ML-r2SCAN predicts that Cr dissolved in Pd at 600 K has a grain boundary segregation free energy of -0.06 eV.

ML-r2SCAN gives S dissolved in Ti at 850 K a grain boundary segregation free energy of -0.47 eV.

ML-r2SCAN gives Mo dissolved in Al at 450 K a grain boundary segregation free energy of -0.36 eV.

ML-r2SCAN predicts that Br in Cu at 500 K has a grain boundary segregation free energy of -1.15 eV.

ML-r2SCAN predicts that P dissolved in Al at 550 K has a grain boundary segregation free energy of -0.59 eV.

ML-r2SCAN gives F dissolved in Al at 400 K a grain boundary segregation free energy of -0.79 eV.

ML-r2SCAN predicts that Al in Ru at 800 K has a grain boundary segregation free energy of -0.36 eV.

ML-r2SCAN gives Tl in hcp Co at 650 K a grain boundary segregation free energy of -0.82 eV.

ML-r2SCAN predicts that Tc dissolved in Ta at 700 K has a grain boundary segregation free energy of -0.18 eV.

ML-r2SCAN gives Ru dissolved in Mo at 700 K a grain boundary segregation free energy of -0.94 eV.

ML-r2SCAN gives P dissolved in Cu at 850 K a grain boundary segregation free energy of -0.83 eV.

ML-r2SCAN predicts that Y dissolved in Au at 850 K has a grain boundary segregation free energy of -0.39 eV.

ML-r2SCAN predicts that Y dissolved in Pt at 700 K has a grain boundary segregation free energy of -0.70 eV.

ML-r2SCAN gives Ir dissolved in Al at 400 K a grain boundary segregation free energy of -0.63 eV.

ML-r2SCAN predicts that Zr in Ta at 400 K has a grain boundary segregation free energy of -0.55 eV.

ML-r2SCAN gives Sc dissolved in Cu at 700 K a grain boundary segregation free energy of -0.80 eV.

ML-r2SCAN gives N dissolved in Al at 900 K a grain boundary segregation free energy of -0.31 eV.

ML-r2SCAN gives Zr dissolved in Al at 900 K a grain boundary segregation free energy of -0.42 eV.

ML-r2SCAN gives Mg dissolved in Cu at 600 K a grain boundary segregation free energy of -0.46 eV.

ML-r2SCAN predicts that Zr in Ag at 600 K has a grain boundary segregation free energy of -0.14 eV.

ML-r2SCAN predicts that Co dissolved in Pt at 800 K has a grain boundary segregation free energy of 0.05 eV.

ML-r2SCAN gives Tl in Ta at 800 K a grain boundary segregation free energy of -0.51 eV.

ML-r2SCAN gives W dissolved in Pd at 500 K a grain boundary segregation free energy of -0.17 eV.

ML-r2SCAN predicts that B dissolved in W at 500 K has a grain boundary segregation free energy of -3.41 eV.

ML-r2SCAN predicts that Sn dissolved in Ag at 650 K has a grain boundary segregation free energy of -0.14 eV.

ML-r2SCAN gives I dissolved in Al at 800 K a grain boundary segregation free energy of -1.76 eV.

ML-r2SCAN gives Ti dissolved in Ru at 600 K a grain boundary segregation free energy of -0.28 eV.

ML-r2SCAN gives Mn dissolved in W at 600 K a grain boundary segregation free energy of -0.65 eV.

ML-r2SCAN predicts that Tl dissolved in Ru at 750 K has a grain boundary segregation free energy of -0.95 eV.

ML-r2SCAN predicts that Zn dissolved in Rh at 600 K has a grain boundary segregation free energy of -0.24 eV.

ML-r2SCAN gives B dissolved in W at 750 K a grain boundary segregation free energy of -3.41 eV.